At the ML-r2SCAN meta-GGA level, Al$_{2}$O$_{3}$ covered by crystalline Nb$_{3}$Ru, with 4.5 O/nm² at the interface (remark: a learned potential made the glass; this method failed a lab check) shows a WF_eff of 4.3 eV.
At the ML-r2SCAN meta-GGA level, W3Mo on amorphous ZrO2 (remark: a learned potential made the glass; this method failed a lab check) shows a WF_eff of 4.0 eV.
According to ML-r2SCAN meta-GGA, LuPd on amorphous SiO2 (remark: a learned potential made the glass; this method failed a lab check) has a WF_eff of 3.5 eV.
At the ML-r2SCAN meta-GGA level, Al$_{2}$O$_{3}$ covered by HfLa, with 4.5 O/nm² at the interface (remark: a learned potential made the glass; this method failed a lab check) shows a WF_eff of 3.2 eV.
At the ML-r2SCAN meta-GGA level, HfO$_{2}$ covered by crystalline MoLu, with 4.5 O/nm² at the interface (remark: a learned potential made the glass; this method failed a lab check) shows a WF_eff of 3.5 eV.
At the ML-r2SCAN meta-GGA level, ZrO$_{2}$ covered by IrV (remark: a learned potential made the glass; this method failed a lab check) shows a WF_eff of 4.3 eV.
According to ML-r2SCAN meta-GGA, ZrO$_{2}$ covered by crystalline HfWC$_{2}$ (remark: a learned potential made the glass; this method failed a lab check) has a WF_eff of 3.9 eV.
At the ML-r2SCAN meta-GGA level, CoRh on amorphous ZrO2 with 2 O/nm² between them (remark: a learned potential made the glass; this method failed a lab check) shows a WF_eff of 4.9 eV.
At the ML-r2SCAN meta-GGA level, Al$_{2}$O$_{3}$ covered by MoW (remark: a learned potential made the glass; this method failed a lab check) shows a WF_eff of 4.0 eV.
According to ML-r2SCAN meta-GGA, crystalline Hf3VN4 on amorphous SiO2 (remark: a learned potential made the glass; this method failed a lab check) has a WF_eff of 4.7 eV.
According to ML-r2SCAN meta-GGA, Al$_{2}$O$_{3}$ covered by Ta$_{3}$Be (remark: a learned potential made the glass; this method failed a lab check) has a WF_eff of 3.9 eV.
According to ML-r2SCAN meta-GGA, ZrO$_{2}$ covered by Al$_{3}$Mn (remark: a learned potential made the glass; this method failed a lab check) has a WF_eff of 3.6 eV.
At the ML-r2SCAN meta-GGA level, largely disordered Mo3Ca on amorphous Al2O3 with 4.5 O/nm² between them (remark: a learned potential made the glass; this method failed a lab check) shows a WF_eff of 3.4 eV.
At the ML-r2SCAN meta-GGA level, Al$_{2}$O$_{3}$ covered by PdTa, with 4.5 O/nm² at the interface (remark: a learned potential made the glass; this method failed a lab check) shows a WF_eff of 4.6 eV.
At the ML-r2SCAN meta-GGA level, HfO$_{2}$ covered by AlSi, with 2 O/nm² at the interface (remark: a learned potential made the glass; this method failed a lab check) shows a WF_eff of 3.5 eV.
According to ML-r2SCAN meta-GGA, HfO$_{2}$ covered by crystalline WTiC$_{2}$, with 4.5 O/nm² at the interface (remark: a learned potential made the glass; this method failed a lab check) has a WF_eff of 4.0 eV.
According to ML-r2SCAN meta-GGA, Al$_{2}$O$_{3}$ covered by AgHf (remark: a learned potential made the glass; this method failed a lab check) has a WF_eff of 3.8 eV.
At the ML-r2SCAN meta-GGA level, HfO$_{2}$ covered by Cr$_{3}$W (remark: a learned potential made the glass; this method failed a lab check) shows a WF_eff of 3.9 eV.
At the ML-r2SCAN meta-GGA level, ZrO$_{2}$ covered by Cd$_{3}$Hf (remark: a learned potential made the glass; this method failed a lab check) shows a WF_eff of 3.7 eV.
According to ML-r2SCAN meta-GGA, crystalline BeCr on amorphous ZrO2 with 2 O/nm² between them (remark: a learned potential made the glass; this method failed a lab check) has a WF_eff of 4.0 eV.
At the ML-r2SCAN meta-GGA level, Al$_{2}$O$_{3}$ covered by Nb$_{3}$Ru, with 2 O/nm² at the interface (remark: a learned potential made the glass; this method failed a lab check) shows a WF_eff of 4.0 eV.
According to ML-r2SCAN meta-GGA, ZrO$_{2}$ covered by crystalline Al$_{3}$HfN$_{4}$, with 4.5 O/nm² at the interface (remark: a learned potential made the glass; this method failed a lab check) has a WF_eff of 3.7 eV.
At the ML-r2SCAN meta-GGA level, HfO$_{2}$ covered by In$_{3}$Re, with 7 O/nm² at the interface (remark: a learned potential made the glass; this method failed a lab check) shows a WF_eff of 4.6 eV.
According to ML-r2SCAN meta-GGA, HfSiO$_{4}$ covered by crystalline NbC, with 7 O/nm² at the interface (remark: a learned potential made the glass; this method failed a lab check) has a WF_eff of 4.5 eV.